Surrogate-model predictions

surrogate r²SCAN+rVV10 gives Pm-3m Pd3Sn(111) on C2/m TaTe2(20-1) a work of separation per unit area of 1.1 J/m2.